These calculated values have been blurred a little, so none is exact.

For the pair binding energy for V_Al^0 + H_i^+ → (V_Al-H_i)^+ (positive means attraction) for the V_Al–H_i center in α-aluminum(III) oxide (remark: the host may rearrange around v_Al–H_i(+1); v_Al can rearrange into a lower defect), the approximate HSE06 value is 2.3 eV.
Applied to interstitial H next to interstitial H in BN (F-43m), approximate r2SCAN gives the pair binding energy for H_i^0 + H_i^0 → (H_i-H_i)^0 (positive means attraction) as 3.27 eV.
Entry for vacancy-assisted diffusion of substitutional gold on cobalt sites in hcp cobalt metal: approximate r2SCAN maximum saddle-point energy of jumps in which the solute moves = 0.6 eV.
For a Σ17(410) copper grain boundary with one carbon atom in interstice 2 and another replacing the host atom at the spacious site, approximate r2SCAN gives the average segregation energy per defect as about -1.28 eV.
[approximate r2SCAN] The 3D migration barrier for interstitial boron (B_i) diffusion in rocksalt titanium(III) nitride is about 1.41 eV.
Modelling the Be_Al–Mg_Al center in 2H-aluminium nitride with approximate HSE06, one finds that the pair binding energy for neutral pair from neutral constituents (positive means attraction) is about 0.44 eV.
